Learned estimates of DFT results for possibly hypothetical materials.

| compound | space group | case | method | result |
|---|---|---|---|---|
| BaPdAgIn2 | P4/nmm | (001) surface plane | ML-r2SCAN | E_vac − E_F 2.7 eV |
| Ge(110) contacted by TiH2 | - | - | ML-r2SCAN | interface energy per unit area 1.1 J/m2 |